# Learned estimates of DFT results for possibly hypothetical materials (not simulated directly)

| Crystal | Symmetry | System | Method | Remark | Result |
|---|---|---|---|---|---|
| Sc₈ZrN₆ | C2/m, no. 12 | - | ML-DFT (r2SCAN) | - | formation energy from the elements -1.7 eV/atom |
| Zn9P2Se6 | P21/m | - | ML-r2SCAN+rVV10 | - | estimated bandgap 0.8 eV |
| tetragonal LiOH(001)/cubic TbNiSb(100) heterointerface | - | - | ML-r2SCAN+rVV10 with HSE06 band edges | 4f levels left out | valence band step from the substrate to the film -4.9 eV |
| amorphous CoZrB alloy (atomic ratio Co:Zr:B = 76:8:16) | - | - | ML-DFT (r2SCAN) | a learned potential made the glass | mass density ρm 8.2 g/cc |
| LaGaO₃/Sr₀.₅Pb₀.₅Zr₀.₂₅Sn₀.₇₅O₃ interface, strained to NdScO₃ (001) | - | - | an ML model of a dielectric-dependent hybrid+SOC | this method failed a lab check | valence band step from the second layer to the first layer -0.5 eV |
| Li₂CdSnSe₂S₂ | Fmm2, no. 42 | - | ML-r2SCAN and r2SCAN+rVV10 | - | ion-clamped dielectric constant 5.3 |
| RbNaMgCl₄ | Pnma, no. 62 | - | ML-DD-r2SCANH with spin-orbit coupling | - | estimated bandgap 8.9 eV |
| Hf₂TiS₆ | C2/m, no. 12 | Co substitutional on Hf | ML-r2SCAN+rVV10 with HSE06 band edges | further charges may be stable | charge-state transition level (0/+) referenced to the VBM 0.2 eV |
| In₀.₃₁₂₅Ga₀.₆₈₇₅As/In₀.₅Al₀.₃₇₅Ga₀.₁₂₅P interface, strained to In₀.₀₆₂₅Al₀.₉₃₇₅As (001) | - | - | ML-HSE06+SOC | this method failed a lab check | valence band step from the second layer to the first layer 0.8 eV |
| Ir₃O₂ | R32, no. 155 | - | ML-r2SCAN+rVV10 | - | shear modulus 93 GPa |
| Tm₃TeBr₇ | P3m1, no. 156 | - | ML-r2SCAN+rVV10 | - | effective hole mass 1.9 m0 |
| ErNiGe2 | Cmcm | - | ML-DFT (r2SCAN) | without LO-TO splitting | highest-frequency Γ mode without LO–TO splitting 297 1/cm |
| CsBa₂Br₅ | P2₁/c, no. 14 | - | ML-r2SCAN+rVV10 | - | formation energy from the elements -2.4 eV/atom |
| Al(001) on PbF2(111) (fluorite structure) | - | - | ML-r2SCAN+rVV10 | this method failed a lab check | W_sep 0.7 J m⁻² |
| β-In0.5Ga1.5O3/β-In0.25Ga1.75O3 on β-Ga2O3(001) | - | - | an ML model of a dielectric-dependent hybrid+SOC | this method failed a lab check | conduction band step from the first layer to the second layer 0.2 eV |
| BiPdTe | P2₁3, no. 198 | (110) surface plane | ML-DFT (r2SCAN) | - | E_ads of H₂O (r2SCAN) -0.4 eV |
| Ta(110) bonded to YVO₄(100) (zircon structure) | - | - | ML-r2SCAN+rVV10 with HSE06 band edges | - | n-type SBH 0.4 eV |
| Al₀.₂₅Ga₀.₇₅N/Cd₀.₁₈₇₅Zn₀.₈₁₂₅O interface, strained to Al₀.₁₂₅Ga₀.₈₇₅N (101̄0) | - | - | ML-HSE06+SOC | this method failed a lab check | valence band step from the second layer to the first layer -0.3 eV |
| Lu3Tc on amorphous ZrO2 | - | - | ML-DFT (r2SCAN) | a learned potential made the glass; this method failed a lab check | effective work function (EWF) 3.6 eV |
| Ca₃GaSi₂GeAs₄ | P1̄, no. 2 | - | ML-r2SCAN+rVV10, without spin-orbit coupling, averaged at 300 K, over all directions | - | average hole effective mass 0.7 m0 |
| HfGe₄O₁₀ | P1, no. 1 | - | ML-r2SCAN+rVV10 | - | estimated bandgap 3.8 eV |
| Zr₆Sc₂TiAuO₅ | P4/mmm, no. 123 | - | ML-DFT (r2SCAN) | - | formation energy from the elements -2.1 eV/atom |
| CrTiGeO₆ | Pm, no. 6 | - | ML-r2SCAN+U | - | bulk modulus 238 GPa |
| CsIO₃ | R3m, no. 160 | - | ML-DFT (r2SCAN) | - | estimated bandgap 3.5 eV |
| ZrNi/GaN(0001) interface | - | - | ML-r2SCAN with HSE06 band edges | this method failed a lab check | n-type SBH 0.7 eV |
| CaTm2Si2O8 | Cc | at 300 K | ML-DFT (r2SCAN) | - | isotopically pure lattice thermal conductivity 1.9 W/m·K |
| CaTm2S4 | Pnma | - | ML-DFT (r2SCAN) | without LO-TO splitting | highest-frequency Γ mode without LO–TO splitting 348 1/cm |
| Ti₂CoB₁₀ | Pbam, no. 55 | - | ML-DFT (r2SCAN) | - | plasma energy ħω_p 2.7 eV |
| CuZn₂(PO₄)₂ | I4cm, no. 108 | - | ML-DFT (r2SCAN) | - | effective hole mass 8 m0 |
| Zn4SeS3 | P-43m | Br on S's site | ML-r2SCAN with HSE06 band edges | further charges may be stable | charge-state transition level (-/0) referenced to the VBM 3.1 eV |
| Cs3Gd(BH4)6 | Cc | - | ML-hybrid DFT (HSE06) | - | ion-clamped dielectric constant 2.4 |
| Sr₃La₂Ti₂Rh₃Pb₁₀ | Pmmm, no. 47 | - | ML-DFT (r2SCAN) | - | formation energy from the elements -0.6 eV/atom |